Machine-learning estimates, not calculations

Q: What does estimated r2SCAN+rVV10 give for P42/mnm TaO2(100) on Cmmm BiTi8O7(010)?
A: The work of separation is 1.63 J/m².

Task: estimate the estimated r2SCAN+rVV10 result for cubic BaF₂(110) on an antifluorite Na₂Te(111) substrate.
Answer: work of separation 0.57 J/m²

Q: What does estimated r2SCAN+rVV10 give for V(110) on a wurtzite-structured AlN(10−10) substrate (remark: this method failed its lab check)?
A: The work of separation is 3.11 J/m².

Q: What does estimated r2SCAN+rVV10 give for orthorhombic PtSi(100) on a cubic SrHg(110) substrate?
A: The work of separation is 2.16 J/m².

Task: estimate the estimated r2SCAN+rVV10 result for Ti(0001) on a Hf-ended orthorhombic perovskite-structured SrHfO₃(010) substrate (remark: this method failed a lab check: a work of adhesion's change between two substrates).
Answer: work of separation 2.35 J/m²

Q: What does estimated r2SCAN+rVV10 give for tetragonal AgYTe₂(101) on a trigonal La₂O₂S(0001) substrate?
A: The work of separation is 0.73 J/m².

Q: What does estimated r2SCAN+rVV10 give for rhombohedral Ni₃S₂(01-12) on a fcc Cu(111) substrate?
A: The work of separation is 2.47 J/m².

Q: What does estimated r2SCAN+rVV10 give for hexagonal Hf(0001) on a tetragonal TiAl₃(001) substrate?
A: The work of separation is 4.12 J/m².

Q: What does estimated r2SCAN+rVV10 give for Sc(0001) on KMgF3(110) (cubic perovskite structure) (remark: this method failed a lab check: a work of adhesion's change between two substrates)?
A: The work of separation is 1.14 J/m².

Q: What does estimated r2SCAN+rVV10 give for cubic ZrRh₃(111) on a hexagonal LiO(0001) substrate (remark: this method failed a lab check: work of separation)?
A: The work of separation is 3.91 J/m².

Task: estimate the estimated r2SCAN+rVV10 result for L12 ThRh₃(111) on a cubic CoAl(100) substrate.
Answer: work of separation 4.37 J/m²

Task: estimate the estimated r2SCAN+rVV10 result for tetragonal SrNb₄O₆(001) on a CsCl-type TiRe(100) substrate.
Answer: work of separation 2.03 J/m²

Q: What does estimated r2SCAN+rVV10 give for orthorhombic Pd₃Te₂(010) on a tetragonal NbP(103) substrate?
A: The work of separation is 2.09 J/m².

Q: What does estimated r2SCAN+rVV10 give for NaCl-type PaN(100) on a face-centered cubic Pt(111) substrate?
A: The work of separation is 4.78 J/m².

Q: What does estimated r2SCAN+rVV10 give for tetragonal TiAl(101) on a cubic ScS(100) substrate?
A: The work of separation is 1.59 J/m².

Task: estimate the estimated r2SCAN+rVV10 result for CsCl-type YAg(111) on a CaF2-type NiSi₂(111) substrate.
Answer: work of separation 2.54 J/m²

Task: estimate the estimated r2SCAN+rVV10 result for P-4m2 InGaP2(112) [zincblende (110)] on I41/amd TiO2(112).
Answer: work of separation 0.36 J/m²

Task: estimate the estimated r2SCAN+rVV10 result for Fm-3m SrS(100) on Pnnm OsP2(101).
Answer: work of separation 0.77 J/m²

Q: What does estimated r2SCAN+rVV10 give for hexagonal Ti₂AlC(0001) on an orthorhombic ScSi(111) substrate?
A: The work of separation is 3.43 J/m².

Task: estimate the estimated r2SCAN+rVV10 result for tetragonal BaS₃(101) on an orthorhombic InPO₄(010) substrate.
Answer: work of separation 0.88 J/m²

Task: estimate the estimated r2SCAN+rVV10 result for Fm-3m ErSb(100) on Pm-3m PbTiO3(100) (remark: this method failed a lab check: work of separation).
Answer: work of separation 1.17 J/m²

Task: estimate the estimated r2SCAN+rVV10 result for R-3m Pt3Te4(0001) on P6/mmm ZrB2(0001).
Answer: work of separation 2.47 J/m²

Task: estimate the estimated r2SCAN+rVV10 result for wurtz-stannite Cu₂MgSiSe₄(010) on an orthorhombic AgCuS(001) substrate.
Answer: work of separation 0.75 J/m²

Task: estimate the estimated r2SCAN+rVV10 result for hexagonal GaS(0001) on an orthorhombic PdF₄(100) substrate.
Answer: work of separation 0.54 J/m²